# A fitted model's guesses (not calculations)

Calculations on Y2Zn9Ge4Sb3Rh15 [P4/mmm] with ML-r²SCAN yield an imaginary dielectric function ε2 (interband only) at 0.75 eV of 39.7. Calculations on orthorhombic SrTi3Al15Pt18 [Cmmm, No. 65] with ML-r²SCAN yield a DOS at the Fermi level of 0.315 per eV per atom. With ML-r²SCAN, we obtain for orthorhombic Y2NbPd6Pt3 [Cmc21, No. 36] an imaginary dielectric function ε2 (interband only) at 0.5 eV of 48. Calculations on tetragonal Pd6Cu7 [I4/mmm, No. 139] with ML-r²SCAN yield an imaginary part of the dielectric constant at a wavelength of 633 nm of 17.2. With ML-r²SCAN, we obtain for the (001) surface of Co5Al4P [P4/mmm] an average surface stress (fxx + fyy)/2 (positive in tension) of 2.14 N/m. Calculations on tetragonal La2CdSnTe6 [P4mm, No. 99] with ML-r²SCAN+rVV10 yield a cell volume per atom of 33.7 Å^3/atom. Calculations on BaCa2Au4 [Immm] with ML-r²SCAN yield a product of electrical resistivity ρ and carrier mean free path λ of 22.8 ×10⁻¹⁶ Ω m². Calculations on rhombohedral K4PbBr6 [R-3c, No. 167] with ML-r²SCAN+rVV10 yield an estimated band-gap deformation potential dE_g/d ln V of 0.88 eV.